Surrogate-model predictions

Task: estimate the ML-estimated r²SCAN+rVV10 result for hexagonal MoP(10-11)/H-phase Ti₂AlN(0001).
Answer: work of separation 4.9 J/m²

Task: estimate the ML-estimated r²SCAN+rVV10 result for trigonal MgI₂(01-11)/rhombohedral NaHoS₂(10-14).
Answer: work of separation 0.4 J/m²

Task: estimate the ML-estimated r²SCAN+rVV10 result for trigonal CaCd₂Sb₂(10-11)/orthorhombic ZnAs(001).
Answer: work of separation 0.8 J/m²

Task: estimate the ML-estimated r²SCAN+rVV10 result for tetragonal V₃B₂(201)/tetragonal InGaP₂(112) [zincblende (110)] (remark: this method failed a lab check: work of separation).
Answer: work of separation 2.6 J/m²

Task: estimate the ML-estimated r²SCAN+rVV10 result for bct In(110)/hexagonal Ho(10-11).
Answer: work of separation 2.3 J/m²

Q: What does ML-estimated r²SCAN+rVV10 give for β-TeO₃(01-12)/orthorhombic OsP₂(010)?
A: The work of separation is 2.6 J/m².

Task: estimate the ML-estimated r²SCAN+rVV10 result for orthorhombic Y₃Ge₅(011)/triclinic HfZrO₄(001) [baddeleyite (001)] (remark: this method failed a lab check: work of separation).
Answer: work of separation 1.3 J/m²

Task: estimate the ML-estimated r²SCAN+rVV10 result for pyrite-type PdAs₂(100)/body-centered cubic Na(100).
Answer: work of separation 1.5 J/m²